* aluminum antimonide (110) [F-43m]/neodymium niobate (110) [C2/c]: ML-r2SCAN+rVV10 interfacial dipole shift 2.0 eV
* potassium peroxide (110) [Cmce]/molybdenum disulfide (0001) [R3m], lattice match 2: ML-r2SCAN+rVV10 interfacial dipole shift -1.8 eV
* silver gallium selenide (101) [I-42d]/dicesium trisulfide (110) [Cmc2₁]: ML-r2SCAN+rVV10 interfacial dipole shift 1.6 eV
* Gd₃GaO₆(110) [Cmc2₁]/magnesium germanide (111) [Fm-3m]: ML-r2SCAN+rVV10 interfacial dipole shift -1.2 eV
* YZn(110) [Pm-3m]/molybdenum ditelluride (0001) [P6₃/mmc]: ML-r2SCAN+rVV10 interfacial dipole shift -0.5 eV
* distrontium germanide (001) [Pnma]/yttrium disilicate (110) [C2/m]: ML-r2SCAN+rVV10 interfacial dipole shift 0.0 eV
* Cmcm BaZnOS(010) on Fm-3m KCl(100): ML-r2SCAN+rVV10 interfacial dipole shift 1.1 eV
* actinium dihydride (111) [Fm-3m]/gallium selenide (0001) [P-6m2]: ML-r2SCAN+rVV10 interfacial dipole shift -1.7 eV
* lithium peroxide (11-20) [P6₃/mmc]/SnSb₂Te₄(0001) [R-3m]: ML-r2SCAN+rVV10 interfacial dipole shift -0.2 eV
* Nb₃Pt(110) [Pm-3n]/germanium(110) [Fd-3m]: ML-r2SCAN+rVV10 interfacial dipole shift -0.6 eV
* Immm RbO(011) on Pnma YCuS2(001): ML-r2SCAN+rVV10 interfacial dipole shift -2.0 eV
* platinum disulfide (0001) [P-3m1]/tantalum pentoxide (100) [C2/c]: ML-r2SCAN+rVV10 interfacial dipole shift -0.2 eV